Estimated by a model fitted to DFT

At the estimated r²SCAN+rVV10 level, La (001) on top of Ti-terminated Ti₅Si₃ (0001) (remark: this method has passed no lab check, and failed one on pairs that react) shows an ideal work of separation of 2.5 J m⁻².

According to estimated r²SCAN+rVV10, C49 ZrSi₂ (021)/hcp Os (0001) has an ideal work of separation of 4.5 J m⁻².

At the estimated r²SCAN+rVV10 level, Na (110) on top of Mo₂C (110) (remark: this method has passed no lab check, and failed one on pairs that react) shows an ideal work of separation of 1.4 J m⁻².

At the estimated r²SCAN+rVV10 level, tetragonal MoSi₂ (110)/cubic GaP (111)B (remark: this method failed a lab check: work of separation) shows an ideal work of separation of 1.8 J m⁻².

According to estimated r²SCAN+rVV10, monoclinic TiS₃ (001)/orthorhombic Pb₃O₄ (100) has an ideal work of separation of 0.3 J m⁻².

According to estimated r²SCAN+rVV10, trigonal Ni₂In₃ (0001)/cubic Ir (110) has an ideal work of separation of 4.1 J m⁻².

At the estimated r²SCAN+rVV10 level, tetragonal TaP (001)/α2-Ti₃Al (202̄1) shows an ideal work of separation of 4.6 J m⁻².

At the estimated r²SCAN+rVV10 level, tetragonal V₃B₂ (110)/rhombohedral RbSmS₂ (101̄4) (remark: this method failed a lab check: work of separation) shows an ideal work of separation of 2.1 J m⁻².

At the estimated r²SCAN+rVV10 level, monoclinic Ir₄Si₅ (101̄)/orthorhombic Pt₂Ge₃ (100) shows an ideal work of separation of 3 J m⁻².

According to estimated r²SCAN+rVV10, pyrite-type PdAs₂ (111)/trigonal GaPO₄ (0001) (remark: this method failed a lab check: work of separation) has an ideal work of separation of 1.5 J m⁻².

At the estimated r²SCAN+rVV10 level, body-centered tetragonal In (001)/hexagonal Zr₃Al₃C₅ (0001) shows an ideal work of separation of 1.6 J m⁻².

At the estimated r²SCAN+rVV10 level, tetragonal BaSe₃ (100)/hexagonal WS₂ (0001) shows an ideal work of separation of 0.2 J m⁻².

According to estimated r²SCAN+rVV10, orthorhombic MoP₂ (010)/monoclinic LuNbO₄ (010) (remark: this method failed a lab check: work of separation) has an ideal work of separation of 0.3 J m⁻².

According to estimated r²SCAN+rVV10, cubic MgPd (111)/hexagonal Nd (0001) has an ideal work of separation of 2.6 J m⁻².

According to estimated r²SCAN+rVV10, cubic KZnF₃ (110)/perovskite LaRhO₃ (001) has an ideal work of separation of 2.1 J m⁻².

According to estimated r²SCAN+rVV10, R-3c Ni3C(01-12) on P6422 TaSi2(10-11) has an ideal work of separation of 4.4 J m⁻².

At the estimated r²SCAN+rVV10 level, tetragonal Cu₂ZnGeSe₄ (103)/cubic AlAs (110) shows an ideal work of separation of 0.7 J m⁻².

At the estimated r²SCAN+rVV10 level, trigonal PtSe₂ (0001)/hexagonal NdGa₂ (0001) shows an ideal work of separation of 2 J m⁻².

At the estimated r²SCAN+rVV10 level, P63/mmc Tm(0001) on P42/ncm AuI(001) (remark: this method failed a lab check: work of separation) shows an ideal work of separation of 1.8 J m⁻².

According to estimated r²SCAN+rVV10, P63/mmc Ru(0001) on P6/mmm LaGa2(0001) has an ideal work of separation of 3.8 J m⁻².

According to estimated r²SCAN+rVV10, TaN (101̄1) (P6̄2m)/B2 YAg (110) has an ideal work of separation of 2.9 J m⁻².

According to estimated r²SCAN+rVV10, rhombohedral TlBiS₂ (101̄4)/α-Mg₃Sb₂ (0001) has an ideal work of separation of 1 J m⁻².

At the estimated r²SCAN+rVV10 level, orthorhombic BaZnF₄ (110)/monoclinic As₂Te₃ (001) shows an ideal work of separation of 0.3 J m⁻².

At the estimated r²SCAN+rVV10 level, tetragonal Hf₂Si (211)/hexagonal CaAgP (101̄0) (remark: this method failed a lab check: work of separation) shows an ideal work of separation of 2.7 J m⁻².